These calculated values have been blurred a little, so none is exact

crystal	symmetry	system	theory	remark	result
W	Im-3m	He migration by the interstitial mechanism, bcc	approximate r2SCAN meta-GGA	-	migration barrier for 3D percolation 0.02 eV
monoclinic HfO2	P21/c	C on O's site next to interstitial Li	approximate HSE06 hybrid DFT	-	Eb (positive = bound) for Fermi level in the middle of the gap 0.59 eV
wurtzite AlN	#186	Be_Al-Va_Al	approximate HSE06 hybrid DFT	Be_Al–v_Al(-4) may not be converged; Be_Al–v_Al can rearrange into a lower defect	(3−/4−) charge transition level above the VBM 3.63 eV
4H-SiC	-	Ge_Si-O_C	approximate HSE06 hybrid DFT	-	(+/0) charge transition level above the VBM 2.29 eV